Machine-learning estimates, not calculations

formula  theory  remark  result
orthorhombic calcium bromide (010) on top of cubic ScPdSb(100)  surrogate r²SCAN+rVV10  -  ideal work of separation (W_sep) 0.51 J/m2
P-6m2 ZrTe(10-11) on Pm-3m HoRh(100)  surrogate r²SCAN+rVV10  -  ideal work of separation (W_sep) 3.23 J/m2
perovskite calcium stannate (001) on top of cubic aluminum phosphide (110)  surrogate r²SCAN+rVV10  -  ideal work of separation (W_sep) 1.92 J/m2
tetragonal Ta2Ni(110) on top of tetragonal zirconia(001)  surrogate r²SCAN+rVV10  this method failed a lab check: work of separation  ideal work of separation (W_sep) 3.11 J/m2
D0a TaNi3(001) on top of tetragonal Nb3B2(100)  surrogate r²SCAN+rVV10  -  ideal work of separation (W_sep) 4.94 J/m2
β-Mn-type Mo3Al2C(110) on top of tetragonal calcium peroxide (001)  surrogate r²SCAN+rVV10  this method failed a lab check: work of separation  ideal work of separation (W_sep) 6.36 J/m2
tetragonal Ta2Ni(211) on top of antiperovskite Ti3AlN(111)  surrogate r²SCAN+rVV10  -  ideal work of separation (W_sep) 4.59 J/m2
rhombohedral magnesium cyanamide (01-12) on top of orthorhombic magnesium silicon nitride (010)  surrogate r²SCAN+rVV10  -  ideal work of separation (W_sep) 0.88 J/m2
Pm-3m BaNbO3(110) on Pm-3m YB6(110)  surrogate r²SCAN+rVV10  -  ideal work of separation (W_sep) 2.7 J/m2
half-Heusler TmNiSb(110) on top of orthorhombic silicon diselenide (010)  surrogate r²SCAN+rVV10  -  ideal work of separation (W_sep) 0.85 J/m2
lithium(110)/Co-terminated cobalt monosilicide (111)  surrogate r²SCAN+rVV10  this method has passed no lab check, and failed one on pairs that react  separation work 2.34 J/m2
orthorhombic platinum silicide (101) on top of AlB2-type ytterbium disilicide (10-11)  surrogate r²SCAN+rVV10  -  ideal work of separation (W_sep) 2.26 J/m2
orthorhombic chrome carbide (001) on top of orthorhombic barium zinc oxysulfide (010)  surrogate r²SCAN+rVV10  this method failed a lab check: work of separation  ideal work of separation (W_sep) 1.35 J/m2
I4/mmm MoSi2(101) on R3c LiNbO3(11-20)  surrogate r²SCAN+rVV10  this method failed a lab check: work of separation  ideal work of separation (W_sep) 1.56 J/m2
R-3m Bi(0001) on Immm Na2PtO2(001)  surrogate r²SCAN+rVV10  this method failed a lab check: work of separation  ideal work of separation (W_sep) 0.35 J/m2
cubic yttrium hexaboride (111) on top of hexagonal nickel antimonide (10-10)  surrogate r²SCAN+rVV10  -  ideal work of separation (W_sep) 0.85 J/m2
C15 ScNi2(110) on top of monoclinic arsenic triselenide (010)  surrogate r²SCAN+rVV10  this method failed a lab check: work of separation  ideal work of separation (W_sep) 2.48 J/m2
platinum(001)/Ta-terminated Ta2AlC(0001)  surrogate r²SCAN+rVV10  this method has passed no lab check, and failed one on pairs that react  separation work 6.72 J/m2
tetragonal Hf5Te4(110) on top of B2 HoMg(100)  surrogate r²SCAN+rVV10  -  ideal work of separation (W_sep) 1.69 J/m2
hexagonal tungsten carbide (10-11) on top of A15 Nb3Te(100)  surrogate r²SCAN+rVV10  -  ideal work of separation (W_sep) 4.23 J/m2
R-3 MgTiO3(0001) on Pnma BaI2(001)  surrogate r²SCAN+rVV10  -  ideal work of separation (W_sep) 0.71 J/m2
η′-Cu6Sn5(100) on top of rhombohedral barium hexafluorotitanate (01-12)  surrogate r²SCAN+rVV10  this method failed a lab check: work of separation  ideal work of separation (W_sep) 0.42 J/m2
delafossite PtCoO2(0001) on top of cubic BaMoO3(100)  surrogate r²SCAN+rVV10  -  ideal work of separation (W_sep) 3.4 J/m2
Fm-3m Pt(111) on P63/mmc K3Bi(0001)  surrogate r²SCAN+rVV10  this method failed a lab check: work of separation  ideal work of separation (W_sep) 1.47 J/m2
orthorhombic Ru5Si3(010) on top of tetragonal CoPt(101)  surrogate r²SCAN+rVV10  -  ideal work of separation (W_sep) 3.78 J/m2
rock-salt lanthanum bismuthide (100) on top of cubic SrMg(100)  surrogate r²SCAN+rVV10  -  ideal work of separation (W_sep) 0.99 J/m2
delafossite cuprous chromite (1-102) on top of orthorhombic ruthenium diarsenide (101)  surrogate r²SCAN+rVV10  -  ideal work of separation (W_sep) 1.42 J/m2
orthorhombic BaAg2(011) on top of α-SrTa2O6(100)  surrogate r²SCAN+rVV10  this method failed a lab check: work of separation  ideal work of separation (W_sep) 1.18 J/m2
anti-ThCr2Si2-type Gd2BiO2(101) on top of orthorhombic rhodium(III) oxide (100)  surrogate r²SCAN+rVV10  this method failed a lab check: work of separation  ideal work of separation (W_sep) 2.37 J/m2
β-W(111) on top of delafossite PtCoO2(0001)  surrogate r²SCAN+rVV10  -  ideal work of separation (W_sep) 7.12 J/m2
hexagonal LaZn5(11-21) on top of orthorhombic Ta5B6(010)  surrogate r²SCAN+rVV10  -  ideal work of separation (W_sep) 3.53 J/m2
Cmcm Zr3AlN(010) on P42/mnm Ti2N(110)  surrogate r²SCAN+rVV10  -  ideal work of separation (W_sep) 3.58 J/m2